ML-r2SCAN+rVV10 with HSE06 band edges gives the tetragonal Ga2Te5(100)/tetragonal BaAu2O4(100) heterojunction, lattice match 2 a valence offset (film less substrate) of 1.4 eV.
ML-r2SCAN+rVV10 with HSE06 band edges gives the trigonal Se(10-10)/cubic PbSe(100) heterojunction a valence offset (film less substrate) of -0.8 eV.
ML-r2SCAN+rVV10 with HSE06 band edges gives the tetragonal Bi2O2Se(101)/kesterite-type Cu2ZnSnS4(100) heterojunction a valence offset (film less substrate) of 0.4 eV.
ML-r2SCAN+rVV10 with HSE06 band edges predicts that the trigonal HfS2(0001)/Tb2O2Se(103) (I4/mmm) heterojunction (remark: 4f levels left out) has a valence offset (film less substrate) of -1.2 eV.
ML-r2SCAN+rVV10 with HSE06 band edges predicts that the β-BeO2H2(011)/hexagonal GaN(10-10) heterojunction, lattice match 2 has a valence offset (film less substrate) of -2.6 eV.
ML-r2SCAN+rVV10 with HSE06 band edges gives the tetragonal CdSiAs2(101)/trigonal La2O3(01-11) heterojunction, lattice match 2 a valence offset (film less substrate) of 2.0 eV.
ML-r2SCAN+rVV10 with HSE06 band edges gives the orthorhombic AlTaO4(010)/rhombohedral GeSb2Te4(0001) heterojunction a valence offset (film less substrate) of -2.7 eV.
ML-r2SCAN+rVV10 with HSE06 band edges predicts that the rhombohedral Bi2Se3(0001)/cubic Ge(110) heterojunction, lattice match 2 has a valence offset (film less substrate) of -0.8 eV.
ML-r2SCAN+rVV10 with HSE06 band edges gives the trigonal SrMg2Bi2(10-11)/rhombohedral Sb2Te3(0001) heterojunction a valence offset (film less substrate) of 1.0 eV.
ML-r2SCAN+rVV10 with HSE06 band edges gives the tetragonal AgAuF4(110)/tetragonal BaTiO3(100) heterojunction a valence offset (film less substrate) of -0.1 eV.
ML-r2SCAN+rVV10 with HSE06 band edges gives P4/nmm PbClF(001) on F-43m ZnS(110) a valence offset (film less substrate) of -1.5 eV.
ML-r2SCAN+rVV10 with HSE06 band edges gives the orthorhombic ZnAs(100)/tetragonal HgCdTe2(100) [zincblende (110)] heterojunction a valence offset (film less substrate) of 0.3 eV.